Estimated by a model fitted to DFT

GaN, nearest-neighbor Mo(Ga)–Si(Ga) pair by ML-predicted HSE06 (remark: shallow levels aren't counted) → charge-state transition level (+4/+3) under the CBM 2.91 eV